Surrogate-model predictions

At the ML-estimated HSE06 level, Be replacing a Ga atom next to O in place of one P atom in zinc-blende GaP (remark: shallow levels aren't counted) shows an energy of the 0/-2 transition below the conduction band bottom of 0.37 eV.
At the ML-estimated HSE06 level, the Cu_i-Cu_i pair in monoclinic HfO2 (remark: shallow levels aren't counted) shows a charge transition level (0/-2) below the conduction band minimum of 0.56 eV.
According to ML-estimated HSE06, one Mg atom in place of a host Y atom and S occupying one O site on neighbouring sites in bixbyite Y2O3 (remark: shallow levels aren't counted) has a +3/+1 transition level relative to the CBM (downward) of 4.11 eV.
According to estimated HSE06, substitutional Ti on the B site next to an interstitial Cu atom in cubic BN (remark: shallow levels aren't counted) has a 0/-1 thermodynamic level below the CBM of 0.74 eV.